Estimated by a model fitted to DFT

According to ML-estimated HSE06 hybrid DFT, a pair made of the C interstitial and an Al-on-Ga substitution in beta-Ga2O3 (space group C2/m) has a binding energy (positive if they attract) (Fermi level at mid-gap) of 0.07 eV.

At the ML-HSE06 hybrid DFT level, a pair made of the N interstitial and a Sn-on-Mg substitution in periclase (MgO) shows a binding energy (positive if they attract) (Sn_Mg(+2) + N_i(+1) → Sn_Mg–N_i(+3)) of -0.83 eV.

According to surrogate HSE06 hybrid DFT, Mg on Zr's site next to interstitial Cl in monoclinic ZrO2 (space group P21/c) has a binding energy (positive if they attract) (Mg_Zr(-2) + Cl_i(+1) → Mg_Zr–Cl_i(-1)) of 1.35 eV.

At the surrogate HSE06 hybrid DFT level, a pair made of the vacancy and a substitutional Hf atom in diamond (C) shows a binding energy (positive if they attract) (Hf_C(0) + v_C(-2) → Hf_C–v_C(-2)) of 9.76 eV.

According to ML-estimated HSE06 hybrid DFT, a pair made of a Te-on-O substitution and a La-on-Al substitution in sapphire (Al2O3) has a binding energy (positive if they attract) (between neutral defects) of 0.57 eV.

At the ML-HSE06 hybrid DFT level, Mg on Si's site next to interstitial Na in 4H-SiC (space group P63mc) shows a binding energy (positive if they attract) (Mg_Si(-2) + Na_i(+1) → Mg_Si–Na_i(-1)) of 1.38 eV.

According to surrogate HSE06 hybrid DFT, Al on Zn's site next to Ti on Zn's site in ZnTe (space group F-43m) has a binding energy (positive if they attract) (Al_Zn(+1) + Ti_Zn(+2) → Al_Zn–Ti_Zn(+3)) of -0.54 eV.

According to ML-predicted HSE06 hybrid DFT, a pair made of the Co interstitial and a Be-on-Ga substitution in cubic GaAs has a binding energy (positive if they attract) (Be_Ga(-1) + Co_i(+1) → Be_Ga–Co_i(0)) of 0.48 eV.

At the estimated HSE06 hybrid DFT level, Zn on Ga's site next to interstitial Na in InGaZnO4 (space group P2/m) (an ordered alloy) shows a binding energy (positive if they attract) (Zn_Ga(0) + Na_i(+1) → Zn_Ga–Na_i(+1)) of 0.12 eV.

According to ML-estimated HSE06 hybrid DFT, N on O's site next to Te on O's site in alpha-quartz GeO2 (space group P3121) has a binding energy (positive if they attract) (N_O(-1) + Te_O(0) → N_O–Te_O(-1)) of 0.47 eV.

At the estimated HSE06 hybrid DFT level, a pair made of the F interstitial and a Si-on-O substitution in m-HfO2 shows a binding energy (positive if they attract) (Si_O(+2) + F_i(-1) → Si_O–F_i(+1)) of 2.27 eV.

At the ML-predicted HSE06 hybrid DFT level, a pair made of a Se-on-S substitution and an In-on-Mo substitution in 2H-MoS2 shows a binding energy (positive if they attract) (between neutral defects) of -0.03 eV.

At the ML-predicted HSE06 hybrid DFT level, Sn on Si's site next to Sr on Si's site in α-quartz SiO2 (space group P3221) shows a binding energy (positive if they attract) (Sn_Si(0) + Sr_Si(+1) → Sn_Si–Sr_Si(+1)) of 0.6 eV.

At the estimated HSE06 hybrid DFT level, Mg on Sc's site next to P on O's site in cubic Sc2O3 (space group Ia-3) shows a binding energy (positive if they attract) (Mg_Sc(-1) + P_O(+3) → Mg_Sc–P_O(+2)) of 1.82 eV.

At the ML-HSE06 hybrid DFT level, a pair made of a substitutional Se atom and a substitutional As atom in alpha-Ge shows a binding energy (positive if they attract) (between neutral defects) of 0.42 eV.

At the estimated HSE06 hybrid DFT level, a pair made of a B vacancy and a Ga-on-B substitution in h-BN shows a binding energy (positive if they attract) (Ga_B(0) + v_B(-3) → Ga_B–v_B(-3)) of 1.66 eV.

According to ML-estimated HSE06 hybrid DFT, a pair made of a Nb-on-In substitution and a N-on-O substitution in c-In2O3 has a binding energy (positive if they attract) (between neutral defects) of 2.02 eV.

According to ML-predicted HSE06 hybrid DFT, C on O's site next to Mg on Hf's site in HfSiO4 (space group I41/amd) has a binding energy (positive if they attract) (C_O(-1) + Mg_Hf(-2) → C_O–Mg_Hf(-3)) of -1 eV.

At the ML-predicted HSE06 hybrid DFT level, Al on Si's site next to O on Si's site in zinc-blende SiGe (space group F-43m) (an ordered alloy) shows a binding energy (positive if they attract) (Al_Si(-1) + O_Si(0) → Al_Si–O_Si(-1)) of 0.39 eV.

According to ML-estimated HSE06 hybrid DFT, interstitial Li next to interstitial Li in wurtzite GaN (space group P63mc) has a binding energy (positive if they attract) (between neutral defects) of -0.29 eV.

At the surrogate HSE06 hybrid DFT level, K on Zr's site next to N on O's site in HfZrO4 (space group Pc) (an ordered alloy) shows a binding energy (positive if they attract) (K_Zr(-3) + N_O(-1) → K_Zr–N_O(-4)) of -0.83 eV.

According to ML-HSE06 hybrid DFT, a pair made of a Ga-on-Ce substitution and a Cu-on-Ce substitution in cubic CeO2 has a binding energy (positive if they attract) (Cu_Ce(0) + Ga_Ce(+1) → Cu_Ce–Ga_Ce(+1)) of 1.09 eV.

According to ML-HSE06 hybrid DFT, a pair made of a Sb-on-Cu substitution and a Li-on-Cu substitution in cuprite (Cu2O) has a binding energy (positive if they attract) (Li_Cu(0) + Sb_Cu(0) → Li_Cu–Sb_Cu(0)) of 0.14 eV.

According to ML-estimated HSE06 hybrid DFT, a pair made of a Si-on-Sn substitution and a N-on-O substitution in cassiterite (SnO2) has a binding energy (positive if they attract) (between neutral defects) of 0.12 eV.

According to ML-estimated HSE06 hybrid DFT, a pair made of the C interstitial and a S-on-O substitution in alpha-SnO (space group P4/nmm) has a binding energy (positive if they attract) (S_O(0) + C_i(+2) → S_O–C_i(+2)) of 0.18 eV.

At the estimated HSE06 hybrid DFT level, a pair made of a Sr-on-Zr substitution and a La-on-Si substitution in zircon-type ZrSiO4 shows a binding energy (positive if they attract) (between neutral defects) of 1.08 eV.

According to ML-predicted HSE06 hybrid DFT, a pair made of the Li interstitial and a Sr-on-W substitution in 2H-WSe2 has a binding energy (positive if they attract) (between neutral defects) of 1.66 eV.

According to estimated HSE06 hybrid DFT, Pd on Si's site next to interstitial Si in diamond cubic Si (space group Fd-3m) has a binding energy (positive if they attract) (between neutral defects) of 2.47 eV.

At the estimated HSE06 hybrid DFT level, a pair made of the Co interstitial and a N-on-F substitution in CaF2 (space group Fm-3m) shows a binding energy (positive if they attract) (N_F(-2) + Co_i(0) → N_F–Co_i(-2)) of 0.65 eV.

At the ML-predicted HSE06 hybrid DFT level, B on Al's site next to Ta on Al's site in wurtzite AlN (space group P63mc) shows a binding energy (positive if they attract) (Fermi level at mid-gap) of 0.28 eV.

At the estimated HSE06 hybrid DFT level, a pair made of the Co interstitial and a N-on-O substitution in hexagonal La2O3 (space group P-3m1) shows a binding energy (positive if they attract) (N_O(+4) + Co_i(+3) → N_O–Co_i(+7)) of -1.21 eV.

At the ML-HSE06 hybrid DFT level, a pair made of a Lu-on-Si substitution and an Al-on-Si substitution in sinoite (Si2N2O) shows a binding energy (positive if they attract) (between neutral defects) of 0.68 eV.